Estimated by a model fitted to DFT

| Compound | Case | Functional | Result |
|---|---|---|---|
| zinc-blende ZnSe | As atom at an interstitial site, q = +3 | ML-predicted r2SCAN | migration barrier 0.99 eV |
| 4H-SiC | C-site Hf with an adjacent C vacancy with charge 0 | ML-estimated HSE06 | activation energy for migration 5.03 eV |